Estimated by a model fitted to DFT

Task: estimate the estimated r2SCAN+rVV10 result for a hexagonal YCu5(10-10)/orthorhombic Nb3B4(001) stack.
Answer: work per unit area to separate the interface into two free surfaces 3.74 J m-2

Q: What does estimated r2SCAN+rVV10 give for P4/mmm TaRu(111) on P63mc GaN(11-20) (remark: this method failed a lab check: work of separation)?
A: The work per unit area to separate the interface into two free surfaces is 3.67 J m-2.

Q: What does estimated r2SCAN+rVV10 give for a 1T'-MoTe2(001)/1T-PtTe2(0001) stack?
A: The work per unit area to separate the interface into two free surfaces is 0.32 J m-2.

Q: What does estimated r2SCAN+rVV10 give for a tetragonal Hf3Ge(100)/tetragonal Ir3Si(001) stack?
A: The work per unit area to separate the interface into two free surfaces is 5.41 J m-2.